Crystal & Symmetry & Theory & Interband ε$_{2}$ averaged over 800–2500 nm \\
\hline
Al1 Ge4 Hf2 & No. 115 & ML-r2SCAN & 34.2 \\
CaYGa2Ni2 & P-3m1 & ML-r2SCAN & 29.8 \\
Ba2 H4 Sb1 Sn3 & No. 115 & ML-r2SCAN & 13.1 \\
Ag5 Y6 Zn1 & No. 65 & ML-r2SCAN & 30.4 \\